Neither calculated nor measured, every value below is a machine-learned model's estimate of what the named method would find. Some random noise has been added.

For an interface holding F impurities at 5.1e14 cm⁻² between Y(0001) and MgO(001) (remark: not checked against measurements), the work of separation (relaxed separated slabs minus the joined interface, per unit area, with the impurity on its preferred side) expected from ML-predicted DFT-r2SCAN is 0.5 J/m^2.
We consider an interface holding Al at 0.67 monolayer coverage between Sn(100) and NbC(001) (remark: not checked against measurements), for which the ML-predicted DFT-r2SCAN interfacial work of separation (both surfaces relaxed, impurity retained by the one that binds it more strongly) is 0.89 J/m^2.
For the CuAu(101)/ZnF2(110) stack with 11.3 atoms of Zr per square nanometre between the layers (remark: not checked against measurements), ML-predicted DFT-r2SCAN gives the relaxed separation energy per unit area as about 2.06 J/m^2.
ML-predicted DFT-r2SCAN puts the relaxed work of separation (cost per unit area of detaching the film, with the impurity on the more favourable face) for Cr(110) deposited over 3.5 atoms/nm² of Zr on Y2SiO5(001) (remark: not checked against measurements) at about 1.8 J/m^2.
